Neither calculated nor measured, every value below is a machine-learned model's estimate of what the named method would find. Some random noise has been added.

The ML-estimated HSE06 functional places the neutral complex binding energy for substitutional S on the Ge site and the Ru_i defect on neighbouring sites in SiGe, ordered as zinc blende (the real alloy is random) at 1.87 eV.
Density functional theory with ML-estimated HSE06 puts the binding energy (separated minus paired, all defects neutral) for the In-on-Si substitution in the first coordination shell of W on the Ge sublattice in SiGe, ordered as zinc blende (the real alloy is random) at about 0.8 eV.
Applied to Ni at an interstitial site next to interstitial Ag in SiGe, ordered as zinc blende (the real alloy is random), ML-estimated HSE06 gives the complex binding energy (sum of the two neutral formation energies minus that of the neutral pair) as 0.6 eV.
The entry for an interstitial C atom attached to the dopant-decorated vacancy S3V in germanium (remark: all defects neutral) records the ML-estimated HSE06 stepwise interstitial binding energy as 1.7 eV.
Within ML-estimated HSE06, the neutral-pair binding energy for substitutional Pt on the Ge site and the In_Ge substitutional defect on neighbouring sites in SiGe, ordered as zinc blende (the real alloy is random) comes to about 0.38 eV.
We consider silicon with one Hf atom in place of a host Si atom sitting right next to the Ag-on-Si substitution, for which the ML-estimated HSE06 binding energy (separated minus paired, all defects neutral) is about 1.3 eV.
For a single Se atom replacing Ge directly beside Al occupying one Ge site in Ge (Fd-3m), the binding energy (neutral pair relative to its separate neutral parts, positive if bound) expected from ML-estimated HSE06 is 1.8 eV.
This section concerns the vacancy-centred Zn2V cluster in Ge (Fd-3m) after capturing a single Zr interstitial, whose sequential binding energy (energy with which the preformed neutral cluster holds one further neutral interstitial) in ML-estimated HSE06 is 2.3 eV.
Checked the ML-estimated HSE06 interstitial binding energy (relative to the existing neutral cluster and a distant neutral interstitial, positive if bound) for a complex of one vacancy and one P on adjoining lattice sites in silicon after capturing one vanadium atom in an interstitial position and got 3.41 eV.
Note on the first-neighbour pair formed by a substitutional Zr atom and a substitutional Zn atom in germanium: neutral-pair binding energy (positive when the pair is more stable than its separate neutral parts) with ML-estimated HSE06 is 0.69 eV.
The interstitial detachment energy (cost of moving the added interstitial far from the cluster, all species neutral) that ML-estimated HSE06 assigns to an interstitial H atom held at a vacancy whose nearest neighbours include one Zn in Ge is about 1.58 eV.
At the ML-estimated HSE06 level, the neutral-interstitial binding energy for the complex formed when W at an interstitial site joins a vacancy decorated with two Zn on adjacent substitutional sites in Ge (Fd-3m) is about 2.6 eV.
According to ML-estimated HSE06, the interstitial-to-cluster binding energy for an extra Zn atom between lattice sites held at the Se2V complex in Ge (Fd-3m) (remark: all defects neutral) equals 3.69 eV.
